# Properties predicted by machine learning for known or invented materials (not simulated directly)

ML-r2SCAN run on SrSi(BO3)2 (R-3) finished: κ_ph,min = 1.96 W/mK
ML-r2SCAN run on YGaSn2 (P-1) (remark: probably metallic, and in good metals electrons carry most of the heat) finished: κ_ph,min = 0.536 W/mK
ML-r²SCAN+U run on YFeWO6 (Pc) finished: κ_ph,min = 1.47 W/mK
ML-r2SCAN run on HfZr2C3 (R-3m) (remark: probably metallic, and in good metals electrons carry most of the heat) finished: κ_ph,min = 1.68 W/mK
ML-r2SCAN run on ordered Y2CoSi0.5Ge1.5 (C2/m) (remark: probably metallic, and in good metals electrons carry most of the heat) finished: κ_ph,min = 0.88 W/mK
ML-r²SCAN+rVV10 run on C13H14BrNO4 (C2) finished: κ_ph,min = 0.87 W/mK
ML-r2SCAN run on Ni6CuAl5 (Immm) (remark: probably metallic, and in good metals electrons carry most of the heat) finished: κ_ph,min = 1.39 W/mK
ML-r2SCAN run on Mg2Fe3Cu (R-3m) (remark: probably metallic, and in good metals electrons carry most of the heat) finished: κ_ph,min = 1.16 W/mK
ML-r2SCAN run on ordered Rb1.5Li1.5LuF6 (Ia-3d) finished: κ_ph,min = 0.701 W/mK
ML-r2SCAN run on TbNiC2 (Amm2) (remark: probably metallic, and in good metals electrons carry most of the heat) finished: κ_ph,min = 1.39 W/mK
ML-r2SCAN run on CoIr2In7 (P4/mnc) (remark: probably metallic, and in good metals electrons carry most of the heat) finished: κ_ph,min = 0.640 W/mK
ML-r2SCAN run on CaMg2P2 (P-3m1) finished: κ_ph,min = 1.18 W/mK
ML-r2SCAN run on SrNb3O7N (Cm) finished: κ_ph,min = 1.17 W/mK
ML-r2SCAN run on SrNa2Ta2O7 (I4/mmm) finished: κ_ph,min = 1.29 W/mK
ML-r2SCAN run on Al3V8NiPd4 (I-42m) (remark: probably metallic, and in good metals electrons carry most of the heat) finished: κ_ph,min = 1.15 W/mK
ML-r2SCAN run on YPd6Sn (P4/mmm) (remark: probably metallic, and in good metals electrons carry most of the heat) finished: κ_ph,min = 0.799 W/mK
ML-r2SCAN run on RePd3Sn (C2/c) (remark: probably metallic, and in good metals electrons carry most of the heat) finished: κ_ph,min = 0.747 W/mK
ML-r2SCAN run on Sc2B2Au3Zn (P-4m2) (remark: probably metallic, and in good metals electrons carry most of the heat) finished: κ_ph,min = 0.822 W/mK
ML-r²SCAN+U run on Ba3NiRuIrO9 (P-3m1) finished: κ_ph,min = 1.00 W/mK
ML-r²SCAN+rVV10 run on Mg4MnSe5 (I-4) finished: κ_ph,min = 0.569 W/mK
ML-r2SCAN run on SrPdInAl5 (Imm2) (remark: probably metallic, and in good metals electrons carry most of the heat) finished: κ_ph,min = 0.84 W/mK
ML-r2SCAN run on Hf6Ti2MnSi9 (P2/m) (remark: probably metallic, and in good metals electrons carry most of the heat) finished: κ_ph,min = 1.12 W/mK
ML-r2SCAN run on LaAlSe2 (P-3m1) finished: κ_ph,min = 0.462 W/mK
ML-r2SCAN run on GeSn2P4 (P-42m) finished: κ_ph,min = 0.717 W/mK